{"compound": "tetragonal Hf₆Te₂Se₃S", "space_group": "I4̄m2", "method": "ML-DFT-r2SCAN", "shear modulus [GPa]": 57}
{"compound": "trigonal Ta₁₀GeAs₆", "space_group": "P3̄1m", "method": "ML-DFT-r2SCAN", "shear modulus [GPa]": 87}